1. VNiAlO5 (P21/c), Al vacancy (Vac_Al): ML-hybrid DFT (HSE06) (remark: further charges may be stable) transition level above valence band (+1/0) 0.92 eV
2. Ca2HfO4 (C2/m), Nb on Hf's site: ML-hybrid DFT (HSE06) (remark: further charges may be stable) transition level above valence band (+1/0) 3.46 eV
3. HfOS (P213), F on the S site (F_S): ML-r2SCAN with HSE06 band edges (remark: further charges may be stable) transition level above valence band (+1/0) 3.92 eV
4. UCaO4 (I41/a), U on the Ca site (U_Ca): ML-r2SCAN with HSE06 band edges (remark: further charges may be stable) transition level above valence band (+1/0) 3.48 eV